Surrogate-model predictions

estimated r2SCAN+rVV10 gives Fm-3m PaN(100) on P4/nmm CaHCl(001) (remark: this method failed a lab check: work of separation) a work of separation W_sep of 0.61 J/m².

estimated r2SCAN+rVV10 predicts that a film of ZrTe2 (0001) on TiO2 (110) [P4_2/mnm] (remark: this method failed a lab check: work of separation) has a work of separation W_sep of 0.22 J/m².

estimated r2SCAN+rVV10 predicts that Pnnm PtGe2(110) on P4/mmm FeNi(101) has a work of separation W_sep of 2.73 J/m².

estimated r2SCAN+rVV10 predicts that a film of Bi (01-12) on Li2CN2 (101) (remark: this method failed a lab check: work of separation) has a work of separation W_sep of 0.24 J/m².